Formula & Symmetry & Method & Surface energy [J m⁻²] \\
\hline
(11-20)-oriented Lu3Ag4 surface & R-3, #148 & ML-r2SCAN+rVV10 & 1.43 \\